Predictions of a model fitted to DFT for materials that may not exist (not simulated directly):

Calculations on Mg2GaPO6 in P2_1/c, No. 14 with ML-r2SCAN+U yield a predicted band gap Eg of 4.7 eV.